ML estimates for known or invented materials.

Within ML-r2SCAN, the HfLa/a-HfO2 interface, with 7 O/nm² at the interface (remark: a learned potential made the glass; this method failed a lab check) is found to have an effective workfunction Φ_eff of 3.28 eV.

Within ML-r2SCAN, the Ru3Mo/a-HfO2 interface (remark: a learned potential made the glass; this method failed a lab check) is found to have an effective workfunction Φ_eff of 4.25 eV.

crystalline Mo3Ni on amorphous HfO2 with 7 O/nm² between them was studied in ML-r2SCAN (remark: a learned potential made the glass; this method failed a lab check), where its effective workfunction Φ_eff equals 4.61 eV.

Within ML-r2SCAN, the Re3Pb/a-HfO2 interface, with 2 O/nm² at the interface (remark: a learned potential made the glass; this method failed a lab check) is found to have an effective workfunction Φ_eff of 4.75 eV.

Within ML-r2SCAN, the crystalline YN/a-ZrO2 interface (remark: a learned potential made the glass; this method failed a lab check) is found to have an effective workfunction Φ_eff of 3.75 eV.

V3Zr on amorphous SiO2 was studied in ML-r2SCAN (remark: a learned potential made the glass; this method failed a lab check), where its effective workfunction Φ_eff equals 3.67 eV.

Ni3W on amorphous HfO2 was studied in ML-r2SCAN (remark: a learned potential made the glass; this method failed a lab check), where its effective workfunction Φ_eff equals 4.22 eV.

the AuMn/a-SiO2 interface was studied in ML-r2SCAN (remark: a learned potential made the glass; this method failed a lab check), where its effective workfunction Φ_eff equals 4.52 eV.

Within ML-r2SCAN, the NbTa/a-Al2O3 interface, with 7 O/nm² at the interface (remark: a learned potential made the glass; this method failed a lab check) is found to have an effective workfunction Φ_eff of 4.34 eV.

the AlLa/a-HfO2 interface was studied in ML-r2SCAN (remark: a learned potential made the glass; this method failed a lab check), where its effective workfunction Φ_eff equals 3.28 eV.

Within ML-r2SCAN, the crystalline W3Ir/a-Al2O3 interface (remark: a learned potential made the glass; this method failed a lab check) is found to have an effective workfunction Φ_eff of 4.62 eV.

Within ML-r2SCAN, the LuSn/a-SiO2 interface (remark: a learned potential made the glass; this method failed a lab check) is found to have an effective workfunction Φ_eff of 3.66 eV.

crystalline RuTa on amorphous Al2O3 was studied in ML-r2SCAN (remark: a learned potential made the glass; this method failed a lab check), where its effective workfunction Φ_eff equals 4.24 eV.

Within ML-r2SCAN, the SnHf/a-SiO2 interface (remark: a learned potential made the glass; this method failed a lab check) is found to have an effective workfunction Φ_eff of 4.25 eV.

the Re3Pb/a-Al2O3 interface, with 7 O/nm² at the interface was studied in ML-r2SCAN (remark: a learned potential made the glass; this method failed a lab check), where its effective workfunction Φ_eff equals 5.17 eV.

the crystalline Zr3WN4/a-HfSiO4 interface was studied in ML-r2SCAN (remark: a learned potential made the glass; this method failed a lab check), where its effective workfunction Φ_eff equals 4.60 eV.